Values estimated by a neural network:

ML-r2SCAN run on Ti16Mn17In2Fe (space group Cmm2) finished: resistivity at 300 K = 71 μΩ cm
ML-r2SCAN run on hexagonal Tb5Ge3C (space group P63/mcm, #193) finished: resistivity at 300 K = 219 μΩ cm
ML-r2SCAN run on hexagonal YAl2 (space group P63/mmc, #194) finished: resistivity at 300 K = 39.5 μΩ cm
ML-r2SCAN run on orthorhombic Nb2ZnAl3 (space group C2221, #20) finished: resistivity at 300 K = 21.3 μΩ cm
ML-r2SCAN run on tetragonal ordered IrGa0.8Al0.2 (space group P4/mmm, #123) finished: resistivity at 300 K = 11.0 μΩ cm
ML-r2SCAN run on Cu3Au-type HfIr3 finished: resistivity at 300 K = 10.6 μΩ cm
ML-r2SCAN run on tetragonal Sc3Ti2Sn3 (space group I-4m2, #119) finished: resistivity at 300 K = 117 μΩ cm
ML-PBEsol run on monoclinic Sc5Ti15Sn6Ge2S12 (space group Cm, #8) finished: resistivity at 300 K = 81 μΩ cm
ML-PBEsol run on tetragonal Sc2Mg3 (space group P4/mmm, #123) finished: resistivity at 300 K = 26.6 μΩ cm
ML-PBEsol run on cubic LiRu2Ti (space group Fm-3m, #225) finished: resistivity at 300 K = 13.5 μΩ cm
ML-r2SCAN run on rhombohedral BiMn4Se8 (space group R-3m, #166) finished: resistivity at 300 K = 120 μΩ cm
ML-PBEsol + spin-orbit coupling run on tetragonal AuBi2 (space group P4/n, #85) finished: resistivity at 300 K = 46.4 μΩ cm
ML-r2SCAN run on hexagonal ErAgSn (space group P-62m, #189) finished: resistivity at 300 K = 41.8 μΩ cm
ML-r2SCAN run on trigonal ordered Sr0.25Ca0.75Cu (space group P3m1, #156) finished: resistivity at 300 K = 12.5 μΩ cm
ML-r2SCAN run on tetragonal Pd5Cu2Sb (space group I4/mmm, #139) finished: resistivity at 300 K = 11.5 μΩ cm
ML-PBEsol + spin-orbit coupling run on tetragonal ordered Al2.5Ga2.5Pb7 (space group P4bm, #100) finished: resistivity at 300 K = 48 μΩ cm
ML-r2SCAN run on A15 Nb3Ir finished: resistivity at 300 K = 31.9 μΩ cm
ML-r2SCAN run on monoclinic Ta2PtSi (space group P21/m, #11) finished: resistivity at 300 K = 36.8 μΩ cm
ML-PBEsol + spin-orbit coupling run on Cr3Pd (space group Pm-3n) finished: resistivity at 300 K = 124 μΩ cm
ML-r2SCAN run on hexagonal DyFeB4 (space group P6/mmm, #191) finished: resistivity at 300 K = 33.6 μΩ cm
ML-r2SCAN run on tetragonal TaPd3Pt4 (space group I4/mmm, #139) finished: resistivity at 300 K = 21.7 μΩ cm
ML-r2SCAN run on orthorhombic BaIn2 (space group Imma, #74) finished: resistivity at 300 K = 41.4 μΩ cm
ML-r2SCAN run on tetragonal La4SnTe3 (space group I4/mmm, #139) finished: resistivity at 300 K = 28.4 μΩ cm
ML-r2SCAN run on tetragonal Mg12V5Cu3Rh3 (space group I4/mmm, #139) finished: resistivity at 300 K = 43.9 μΩ cm